Formula & Symmetry & Functional & Result \\
\hline
As2TeSeS & P-6m2 & ML-r2SCAN+rVV10 & effective hole mass 0.5 m_0 \\
Ca2O5W & P2_1/c, monoclinic & ML-r²SCAN & effective hole mass 6 m_0 \\
Ga3Li3O8Pd & R-3m, rhombohedral & ML-r²SCAN & effective hole mass 2.4 m_0 \\
KO8Ta3 & Cmcm, orthorhombic & ML-r²SCAN & effective hole mass 4 m_0 \\
Cs6SO6 & P63/mmc & ML-r²SCAN & effective hole mass 7 m_0 \\
Li(N2H4)2(CH4) & Pca2_1, orthorhombic & ML-r2SCAN+rVV10 & effective hole mass 11 m_0 \\
TlSbTeO6 & Pmn21 & ML-r2SCAN+rVV10 & effective hole mass 2.0 m_0 \\
Sr7PbW16O48 & C2/m & ML-r2SCAN+U & effective hole mass 7 m_0 \\
AgF5Sc & Immm, orthorhombic & ML-r²SCAN & effective hole mass 2.6 m_0 \\
Rb2BaMo2O8 & R-3m & ML-r2SCAN, without spin-orbit coupling, averaged at 300 K, over all directions & direction-averaged hole mass 6 m_0 \\
AgPaBr6 & P-1 & ML-r2SCAN+rVV10 & effective hole mass 2.2 m_0 \\
CdNb4Se16Si3 & P1, triclinic & ML-r2SCAN+rVV10 & effective hole mass 4 m_0 \\